Please note that all values here are machine-learned estimates of the indicated method's results, not actual calculations or measurements. Some random noise has been added.

Entry for a nearest-neighbor N_O–Au_Sc pair in cubic scandium oxide: surrogate DFT-HSE06 binding energy for neutral defects (positive if bound) = about 1.03 eV.
Going by surrogate DFT-r2SCAN, the segregation energy per dopant atom for an interstitial Zr atom at an interface site in the YGa/Si(111) stack (remark: an idealized interface) should be -2.32 eV.
Q: What is the surrogate DFT-HSE06 binding energy (positive if they attract) (between neutral defects) for the Br–F complex (Br<sub>Si</sub>–F<sub>Si</sub>) in zinc-blende Si<sub>0.5</sub>Ge<sub>0.5</sub> (ordered alloy phase)? A: 2.0 eV.
The surrogate DFT-r2SCAN number for the segregation energy (final minus initial energy as the dopant leaves the semiconductor interior for the best interface site) of interstitial C located at the Si(111)/Y2In boundary (remark: an idealized interface) is -3.6 eV.
This section concerns the Nb3Ge/Si(001) interface with substitutional Ga (remark: an idealized interface), whose best-site segregation energy in surrogate DFT-r2SCAN is -0.7 eV.
If surrogate r2SCAN+rVV10 is used for the TiN(001)/Hf-ended orthorhombic perovskite-type SrHfO3(101) boundary decorated with 4.5 O atoms per square nanometre (remark: this method failed a lab check: a work of adhesion's change between two substrates), the resulting work of separation is 1.5 J/m².
The entry for Al-ended aluminium diboride-type AlB2(0001) coated with In(101), with F at a coverage of 1.29 ML at the boundary (remark: not checked against measurements) records the surrogate DFT-r2SCAN relaxed separation work as 0.5 J/m².
Checked the surrogate r2SCAN+rVV10 impurity-modified work of separation for Mg(0001) on B-ended aluminium diboride-type MgB2(0001) with an amount of P equivalent to 0.57 ML trapped beneath the film (remark: this method has passed no lab check, and failed one on pairs that react) and got 1.9 J/m².
Turning to Mg on the Si sublattice at the interface that Si(001) forms with PtSn2 (remark: an idealized interface), the surrogate DFT-r2SCAN segregation energy (dopant energy at the best interface site minus that inside the semiconductor) amounts to -3.80 eV.
Density functional theory with surrogate DFT-HSE06 puts the E_bind (energy released on pairing) for neutral defects for the Ti_Si-V_Si complex in β-trisilicon tetranitride at 1.12 eV.
